Estimated by a model fitted to DFT

fcc aluminum (110)/hexagonal silicon nitride (10-10) stack by ML-r2SCAN+rVV10 (remark: this method failed a lab check: work of separation) => ideal work of separation (W_sep) 2.81 J m-2